Estimated by a model fitted to DFT

According to surrogate r²SCAN+rVV10, F-43m GaP(100) on Pm-3m KMgF3(100) has a separation work of 0.7 J/m2.

At the surrogate r²SCAN+rVV10 level, β-W(110) on top of Cs2SnCl6(100) (remark: this method failed a lab check: work of separation) shows a separation work of 0.5 J/m2.

At the surrogate r²SCAN+rVV10 level, monoclinic MoO2(010) on top of Sb2Te2Se(0001) (remark: this method failed a lab check: work of separation) shows a separation work of 0.3 J/m2.

According to surrogate r²SCAN+rVV10, HgIn(10-14) on top of hexagonal Co(10-10) has a separation work of 2.3 J/m2.

At the surrogate r²SCAN+rVV10 level, KAuO2(010) on top of B6As(10-11) shows a separation work of 0.4 J/m2.

At the surrogate r²SCAN+rVV10 level, a film of Pd(001) on Co-terminated CoSi(111) (FeSi structure) (remark: this method has passed no lab check, and failed one on pairs that react) shows an ideal work of separation (W_sep) of 4 J/m2.

At the surrogate r²SCAN+rVV10 level, HfB12(111) on top of Os(10-10) shows a separation work of 6 J/m2.

At the surrogate r²SCAN+rVV10 level, P-3m1 PtSe2(0001) on P63/mmc InGaO3(10-12) (remark: this method failed a lab check: work of separation) shows a separation work of 0.4 J/m2.

At the surrogate r²SCAN+rVV10 level, MoC(10-11) on top of ThOTe(001) (remark: this method failed a lab check: work of separation) shows a separation work of 1 J/m2.

According to surrogate r²SCAN+rVV10, PdCoO2(01-12) on top of Na(111) has a separation work of 1.6 J/m2.

According to surrogate r²SCAN+rVV10, ZrSi2(001) on top of TaRu(101) has a separation work of 4 J/m2.

At the surrogate r²SCAN+rVV10 level, Cu3PSe4(010) on top of hexagonal ZnS(10-10) shows a separation work of 0.5 J/m2.

According to surrogate r²SCAN+rVV10, Cu(100) on top of MgCl2(0001) (remark: this method failed a lab check: work of separation) has a separation work of 0.3 J/m2.

According to surrogate r²SCAN+rVV10, P-3m1 Ti2O(0001) on R-3m HgIn(10-14) has a separation work of 2.7 J/m2.

According to surrogate r²SCAN+rVV10, ThGe(100) on top of cubic ZrO2(111) (remark: this method failed a lab check: work of separation) has a separation work of 1.1 J/m2.

According to surrogate r²SCAN+rVV10, SrMg(110) on top of CuInSe2(110) (remark: this method failed a lab check: work of separation) has a separation work of 1.7 J/m2.